{"compound": "melt-quenched amorphous Si-Sr-La-Sc-O (cation ratio Si:Sr:La:Sc = 43:25:20:12)", "method": "an ML model of a learned potential", "density [g/cm³]": 4.0}